# Estimates from a network trained on simulations for known or invented materials (not simulated directly)

MnWN2 (space group R3m) by ML-r²SCAN+rVV10 => formation energy -0.60 eV per atom
intermetallic YAu₂In₄ (space group Pnma) by ML-r²SCAN => predicted band gap 0.00 eV
Al with Zr in solid solution (500 K) by ML-r²SCAN => free energy of segregation to grain boundaries -0.45 eV
MgCd7S8 (space group F-43m) by ML-HSEsol => predicted band gap 2.41 eV
BaCu₂TeSe (space group Pnma) by ML-DD-RSH-CAM with spin-orbit coupling => predicted band gap 1.54 eV
Ca₃AlO₄F (space group I4/mcm) by ML-r²SCAN => static dielectric constant 17.8
copper ruthenium oxide (Cu₂RuO₅) (space group P4mm), (001) facet, from the bulk band edges by ML-HSE06 => ionization potential 7.40 eV
amorphous Si83Ta10B7 oxynitride with 48% N by ML-r²SCAN (remark: a learned potential made the glass) => static dielectric constant 7.05
amorphous Ga₁₅Sb₅₀Se₃₅ by ML-r²SCAN (remark: a learned potential made the glass) => static dielectric constant 30.9
amorphous Al₀.₅₁Ge₀.₄₄Ti₀.₀₅O₁.₇₄₅ by ML-r²SCAN (remark: a learned potential made the glass) => formation energy -2.65 eV/atom
RhPb₂/GaN(0001) Schottky junction by ML-r²SCAN with HSE06 band edges (remark: this method failed a lab check) => electron barrier 0.63 eV
PbGd2F8 (space group C2/m), (010) surface by ML-r²SCAN => ionization potential 7.96 eV
monolayer MoSe2 on ZrC(100) by ML-r²SCAN+rVV10 => unrelaxed work of separation 0.56 J/m²
Pnma SrNbO3(010) on Pnna BiNbO4(110), fit 3 by ML-r²SCAN+rVV10 (remark: this method failed a lab check) => work of separation 2.06 J/m²
yttrium indium selenide (Y₃InSe₆) (space group Pnnm) by ML-r²SCAN+rVV10 => hole mass 0.87 m_e
barium tantalum nitride (BaTaN₂) (space group P2₁/m), (001) facet by an ML model of the study of adsorption in HSE06+D4 (starting from r²SCAN's structures) => adsorption energy of CO by HSE06+D4 -1.24 eV
intermetallic CrNbGa(001) surface (space group I4/mmm) by ML-r²SCAN => work function 4.10 eV
intermetallic LaNiSn (space group C2/m) by ML-GGA-PBEsol => shear modulus 33.7 GPa
Al3Sc(111) on AlPO4(10−12) (berlinite structure) by ML-r²SCAN+rVV10 (remark: this method failed a lab check) => work of separation 0.66 J/m²
SrTiN₂(001) (P4/nmm)/Ba₂TiO₄(10-1) (P2₁/c) junction by ML-r²SCAN+rVV10 (remark: this method failed a lab check) => work of separation 0.79 J/m²
Ge2B2Ru4O13 (space group Pba2) by ML-HSE06 => predicted band gap 1.07 eV
In0.125Al0.5Ga0.375Sb/In0.6875Al0.3125As0.375P0.625 on InP(001) by ML-HSE06 with spin–orbit coupling (remark: this method failed a lab check) => electron barrier from the first layer into the second -0.36 eV
ordered Cd₀.₇₅Zn₀.₂₅Te (space group P-43m) by ML-HSE06 => electronic permittivity 7.19
intermetallic YbRhIn₂ (space group Cmcm) by ML-r²SCAN => formation energy -0.68 eV per atom